Rough figures, taken from calculations and perturbed at random

A nearest-neighbor H_i–H_i pair in hafnon (HfSiO4) was studied in approximate DFT-HSE06, where its E_b (positive if bound) for neutral pair from neutral constituents equals 4.76 eV.

A nearest-neighbor Si_In–C_As pair in CuAu-I ordered In0.5Ga0.5As (space group P-4m2, No. 115) (ordered alloy structure) was studied in approximate DFT-HSE06 (remark: C_As–Si_In(0) can rearrange into a lower defect), where its E_b (positive if bound) for C_As⁻ + Si_In⁺ → (C_As–Si_In)⁰ equals 0.37 eV.